The ML-estimated effective electron mass of Ba3SbBO3 is close to 0.79 m0.